Surrogate-model predictions

[ML-HSE06] cuprite Cu2O, interstitial F atom and substitutional S on the O site side by side: energy lowering upon pairing, S_O(0) + F_i(0) → S_O–F_i(0) = 0.78 eV
[ML-estimated r2SCAN] zinc-blende GaP, interstitially diffusing Br carrying total charge -1: long-range migration barrier = 0.91 eV
[surrogate r2SCAN] rhombohedral YOF, Mn_Y bound to a nearest-neighbour Y vacancy in charge state -3: long-range migration barrier = 2.77 eV
[ML-HSE06] ZrSiO4 (I41/amd), Te at a site normally held by O with an interstitial Zr atom as its nearest neighbour: complex binding energy for total charge +3 = 0.8 eV
[estimated HSE06] SiC, Cu_Si + V_Si complex in charge state +1, 3C: migration enthalpy = 4.49 eV
[ML-HSE06] cubic GaAs, one As atom in place of a host Ga atom paired with Be substituting for Ga at nearest-neighbour distance (remark: shallow levels aren't counted): thermodynamic charge transition level (0/-1) from the valence band = 1.09 eV
[ML-predicted HSE06] wurtzite GaN, one Cu atom in place of a host Ga atom directly beside a single N interstitial: defect-pair binding energy for Cu_Ga(-1) + N_i(+1) → Cu_Ga–N_i(0) = 1.9 eV
[ML-predicted HSE06] diamond-cubic Ge, Au_Ge-B_Ge pair (remark: shallow levels aren't counted): transition level below conduction band (0/-1) = 0.6 eV
[ML-predicted HSE06] diamond cubic Si (Fd-3m), interstitial Co next to interstitial Li (remark: shallow levels aren't counted): ε(+2/+1) − E_V = 0.68 eV
[ML-predicted r2SCAN] bixbyite Sc2O3, interstitial Br carrying total charge +3: migration barrier = 1.9 eV
[estimated HSE06] corundum (Al2O3), Li on the Al site next to Li in place of one Al atom: defect-pair binding energy for Li_Al(+1) + Li_Al(+1) → Li_Al–Li_Al(+2) = 0.8 eV
[ML-predicted HSE06] 2H-AlN, nearest-neighbor pair of S replacing a N atom and an Al_N substitution: binding energy evaluated at the valence band's top = -1.64 eV
[surrogate HSE06] α-quartz GeO2 (P3121), N_O-S_O pair (remark: shallow levels aren't counted): transition level above valence band (+2/+1) = 1.32 eV
[ML-HSE06] anatase TiO2, extra Fe atom between lattice sites as a nearest neighbour of the Li-on-Ti substitution: binding energy for Li_Ti(-3) + Fe_i(+1) → Li_Ti–Fe_i(-2) = 0.72 eV
[surrogate HSE06] 2H-WSe2 (P63/mmc), Nb_W-Ti_W pair: association energy for Nb_W(-1) + Ti_W(-2) → Nb_W–Ti_W(-3) = -1.05 eV
[estimated HSE06] wurtzite BeO, F_O-Zn_Be complex: E_B (neutral) = 1.44 eV
[ML-predicted HSE06] monoclinic HfO2, Co_i defect paired with an extra F atom between lattice sites at nearest-neighbour distance: pair binding energy (Co_i(+3) + F_i(-1) → Co_i–F_i(+2)) = 1.16 eV
[surrogate HSE06] bulk hexagonal BN, nearest-neighbor pair of a N_i interstitial and F in place of one N atom (remark: shallow levels aren't counted): (+1/0) level measured from the valence band maximum = 2.94 eV
[estimated HSE06] MgO (Fm-3m), nearest-neighbor pair of scandium replacing a magnesium atom and sulfur substituting for oxygen (remark: shallow levels aren't counted): location of ε(+1/0) above the valence band edge = 6.07 eV
[ML-estimated HSE06] InGaZnO4 (P2/m), cobalt migration by the interstitial mechanism, ordered crystalline, charge +3: energy barrier for diffusion (excluding formation) = 1.17 eV
[ML-estimated HSE06] monoclinic ZrO2, complex of Mg at a Zr site and an O atom at an interstitial site: binding energy with the Fermi level at the conduction band's bottom = -0.42 eV
[ML-HSE06] tetragonal rutile SnO2, one Be atom in an interstitial position as a nearest neighbour of substitutional Ca on the Sn site: defect-pair binding energy for Ca_Sn(0) + Be_i(+2) → Ca_Sn–Be_i(+2) = 0.93 eV
[estimated r2SCAN] In2O3 (Ia-3), interstitial Cr atoms with charge +2, bixbyite: rate-limiting migration barrier = 1.1 eV
[ML-estimated r2SCAN] InP (F-43m), interstitial Au with charge +1, zinc-blende: migration enthalpy = 0.63 eV